Machine-learning estimates, not calculations

According to ML-HSE06, a nearest-neighbor pair of Li replacing a Hf atom and a C atom occupying an O site in monoclinic HfO2 (space group P21/c) (remark: shallow levels aren't counted) has a transition level above valence band (+3/+1) of 2.36 eV.

At the surrogate HSE06 level, Nb on Si's site next to interstitial C in 4H-SiC (remark: shallow levels aren't counted) shows a transition level above valence band (-1/-2) of 3.07 eV.

According to ML-estimated HSE06, the Ge_Zn-Re_Zn pair in wurtzite ZnO (remark: shallow levels aren't counted) has a location of ε(+4/+3) above the valence band edge of 1.18 eV.

According to ML-estimated HSE06, the Be_Zr-Si_Zr pair in m-ZrO2 (remark: shallow levels aren't counted) has a -2/-3 level, VBM-referenced of 5.11 eV.

At the ML-HSE06 level, aluminum on the tin site next to substitutional lanthanum on the tin sublattice in rutile SnO2 (remark: shallow levels aren't counted) shows a location of ε(-1/-2) above the valence band edge of 1.65 eV.

At the ML-predicted HSE06 level, a vacancy left by a missing N atom with Mn occupying one Al site as its nearest neighbour in wurtzite AlN (remark: shallow levels aren't counted) shows a +1/0 charge-state transition energy above the VBM of 1.74 eV.

At the surrogate HSE06 level, the first-neighbour pair formed by Re substituting for Ga and one Ca atom in place of a host Ga atom in crystalline InGaZnO4, with Ga and Zn ordered in rows (remark: shallow levels aren't counted) shows a transition level above valence band (+2/+1) of 2.13 eV.

At the ML-estimated HSE06 level, In on Ga's site next to Nb on Ga's site in zinc-blende GaAs (remark: shallow levels aren't counted) shows a ε(+1/0) − E_V of 0.71 eV.

At the ML-HSE06 level, F on O's site next to interstitial Co in hexagonal La2O3 (space group P-3m1) (remark: shallow levels aren't counted) shows a position of the +1/0 level above the VBM of 4.48 eV.

At the ML-predicted HSE06 level, the Mg_Al substitutional defect adjacent to the Sn-on-Al substitution in alpha-Al2O3 (remark: shallow levels aren't counted) shows a transition level above valence band (0/-2) of 6.26 eV.

According to ML-predicted HSE06, a single Re atom replacing W as a nearest neighbour of one Fe atom in an interstitial position in 2H-WSe2 (remark: shallow levels aren't counted) has a ε(+1/0) referenced to the valence band edge of 1.26 eV.

According to ML-estimated HSE06, the Ga-on-O substitution in the first coordination shell of the N-on-O substitution in bixbyite Sc2O3 (remark: shallow levels aren't counted) has a position of the -3/-4 level above the VBM of 5.5 eV.